Task: estimate the ML-DFT (r2SCAN) result for SrSnGeO5 [P21/c].
Answer: Tr(κ<sub>L</sub>)/3 of the isotopically pure material at 300 K (BTE, r2SCAN functional) 3 W/(m·K)

Task: estimate the ML-DFT (r2SCAN) result for the (10-10) surface of W2MnFe3 [P63/mmc].
Answer: E<sub>vac</sub> − E<sub>F</sub> 4.4 eV

Q: What does ML-DFT (r2SCAN) give for Ba4Be3In10Se22 [R-3]?
A: The electron effective mass m* is 0.22 mₑ.

Task: estimate the ML-DFT (r2SCAN) result for a-Al-Hf-O-N (cation ratio Al:Hf = 62:38, N/(N+O) = 0.3) (remark: a learned potential made the glass).
Answer: low-frequency dielectric constant 14

Q: What does ML-DFT (r2SCAN) give for Mg2Cu6Si3 [Ibam]?
A: The bulk modulus B is 111 GPa.

Task: estimate the ML-HSE06 + spin-orbit coupling result for Al0.375Ga0.625As0.875P0.125/Hg0.3125Zn0.6875S0.5625Se0.4375 on GaSb(001) (remark: this method failed a lab check).
Answer: conduction band step from Al<sub>0.375</sub>Ga<sub>0.625</sub>As<sub>0.875</sub>P<sub>0.125</sub> to Hg<sub>0.3125</sub>Zn<sub>0.6875</sub>S<sub>0.5625</sub>Se<sub>0.4375</sub> -0.4 eV

Q: What does ML-DFT (r2SCAN) give for V3NiAgO9 [P42/nmc]?
A: The ε<sub>inf</sub> is 5.2.

Q: What does an ML model of a dielectric-dependent hybrid + spin-orbit coupling give for LaScO3/PbTiO3 on LaScO3(001) (remark: this method failed a lab check)?
A: The conduction band step from LaScO<sub>3</sub> to PbTiO<sub>3</sub> is -2.8 eV.

Task: estimate the ML-DFT (r2SCAN) result for a neutral O vacancy defect (Vac<sub>O</sub>) in Ba<sub>3</sub>BiCu<sub>2</sub>O<sub>9</sub> [C2/c, no. 15] (in the oxygen-rich limit).
Answer: formation enthalpy -0.1 eV

Task: estimate the ML-hybrid DFT (HSE06) result for CsLiNpCl6 [P-31c].
Answer: predicted E<sub>gap</sub> 3.7 eV

Task: estimate the ML-DFT (r2SCAN) result for an amorphous SiO<sub>2</sub>/HfO<sub>2</sub> stack with an oxide layer whose cations are 75% ytterbium and 25% yttrium (remark: a learned potential made the glass; this method failed a lab check; the HfO2 is largely crystalline).
Answer: Vth change -0.30 V

Q: What does ML-r²SCAN+U+rVV10 give for the (001) surface of VAg2Mo2PO12 [P21/m]?
A: The valence band maximum below the vacuum level is 7.2 eV.

Q: What does ML-DFT (r2SCAN) give for SrY<sub>3</sub>Al<sub>3</sub>Ga [Pmn2<sub>1</sub>, no. 31]?
A: The unscreened plasma frequency is 2.2 eV.

Q: What does ML-r²SCAN+rVV10 with HSE06 band edges give for In (101) on NaTaO<sub>3</sub> (120) (orthorhombic perovskite type)?
A: The electron injection barrier is -0.1 eV.

Q: What does ML-hybrid DFT (HSE06) give for Ca<sub>2</sub>PbTe<sub>3</sub> [Immm, no. 71]?
A: The ε<sub>inf</sub> is 9.

Task: estimate the ML-DFT (r2SCAN) result for Zn<sub>3</sub>AlO<sub>3</sub>N [P3m1, no. 156] (temperature: 300).
Answer: Tr(κ<sub>L</sub>)/3 of the isotopically pure material at 300 K (BTE, r2SCAN functional) 43 W/(m·K)